# Machine-learning estimates for known or invented materials (not calculations)

MAX-phase Ti2GaN(0001) on a chalcopyrite MgGeP2(110) substrate
functional: ML-r²SCAN+rVV10 with HSE06 band edges
remark: this method failed a lab check
n-type Schottky barrier: 0.68 eV

hexagonal Zr5Al3C(10-10) on a tetragonal SnO2(110) substrate, coincidence cell 4
functional: ML-r²SCAN+rVV10 with HSE06 band edges
remark: this method failed a lab check
n-type Schottky barrier: -0.58 eV

trigonal PtSe2(0001) on a trigonal SnSe2(0001) substrate
functional: ML-r²SCAN+rVV10 with HSE06 band edges
remark: this method failed a lab check
n-type Schottky barrier: 0.14 eV

P63/mmc Hf(0001) on Fm-3m BaO(100)
functional: ML-r²SCAN+rVV10 with HSE06 band edges
remark: this method failed a lab check
n-type Schottky barrier: 0.03 eV

Imm2 Cu2GeTe3(101) on I4/mmm SnI4(001), fit 2
functional: ML-r²SCAN+rVV10 with HSE06 band edges
remark: this method failed a lab check
n-type Schottky barrier: 0.15 eV

cubic YP(100) on a chalcopyrite-type CuPN2(110) substrate, coincidence cell 3
functional: ML-r²SCAN+rVV10 with HSE06 band edges
remark: this method failed a lab check
n-type Schottky barrier: 2.02 eV

cubic ThN(111) on an InSe(0001) (P-6m2) substrate
functional: ML-r²SCAN+rVV10 with HSE06 band edges
remark: this method failed a lab check
n-type Schottky barrier: 0.68 eV

cubic RuAl(100) on an orthorhombic BaCO3(001) substrate
functional: ML-r²SCAN+rVV10 with HSE06 band edges
remark: this method failed a lab check
n-type Schottky barrier: 2.08 eV